ML-r2SCAN with HSE06 band edges gives silicon incorporated on the nitrogen sublattice (Si_N) in trigermanium tetranitride (space group P63/m, No. 176) (remark: further charges may be stable) a charge-state transition level (0/−) referenced to the VBM of 3.13 eV.
ML-r2SCAN+rVV10 with HSE06 band edges predicts that calcium incorporated on the scandium sublattice (Ca_Sc) in BiScS3 (space group P21/m, No. 11) (remark: further charges may be stable) has a charge-state transition level (0/−) referenced to the VBM of 0.02 eV.